Estimates, from a fitted model

For each compound: ML-estimated bandgap [eV]; ML-estimated Debye temperature θ_D [K]; ML-estimated formation enthalpy [eV/at.]; ML-estimated melting temperature [kelvins]; ML-estimated hardness [GPa]
K0.2Ba2CoAg1.8Se2O2 = 1.39 211 -1.55 1448 2.6
CsCeSiS4 = 2.96 218 -1.77 1480 2.3
Ag₃Bi₆IS₁₀ = 0.84 181 -0.31 1040 0.9
K₃Ta₂As₀.₈P₀.₂Se₁₁ = 1.61 158 -0.78 919 1.2
Sc0.97V0.03F3 = 5.35 469 -4.18 1720 3.6
Fe₁₁Si₁₉ = 0.68 730 -0.34 1599 13
Cd5In3O9F = 2.75 324 -1.62 1578 5.4
Cs₂Lu₈Se₁₃ = 1.80 187 -1.98 1934 2.6
AsCdTe₃ (R-3) = 0.98 165 -0.18 774 1.1
Cl₁₂LiPrRb₅Y = 6.76 188 -2.44 937 0.71
Sr0.05Pb0.95Se (Fm-3m) = 0.30 169 -0.56 1346 0.54
Fe₂Na₉S₆ = 1.90 301 -1.15 1199 1.5
Fe₂InMo₂NaO₈ = 1.11 426 -1.90 1477 7.3
NdRbTe₃Zn = 1.74 154 -1.24 1305 1.4
LiCu₃V₀.₄Ti₀.₆Se₄ (P-43m) = 1.32 233 -0.70 1162 2.9
CeNaSe₂ = 2.19 225 -1.96 1664 1.7